compound, symmetry, theory, absorptive part of the interband relative permittivity at 1.25 eV
Al4 Au2 Ca1 Si1, P4/nmm, ML-r²SCAN, 17.0
SrLa2Ga8Ag, P-4m2, ML-r²SCAN, 34.5
Au1 La1 Y2, Imm2, ML-r²SCAN, 26.9
Ca2 In5 Mg1, I4/mmm, ML-r²SCAN, 45.3
Mn1 Sb1 Ta1, F-43m, ML-r²SCAN, 8.1
As1 Ga1 Mn4 Nb2 Pd8, C2/m, ML-r²SCAN, 35.8
Au1 Ni3 Te6, R3, ML-r2SCAN+rVV10, 32.9
BaCa2V9, R-3m, ML-r²SCAN, 33.6
Au2 Ga1 Sr1 Zn1, I-4m2, ML-r²SCAN, 26.6
Bi1 La5 Se4, I4/m, ML-r2SCAN+rVV10, 1.82
Ag5 La5 Mn2, C2/m, ML-r²SCAN, 29.3
Rh2Cu, I4/mmm, ML-r²SCAN, 58.6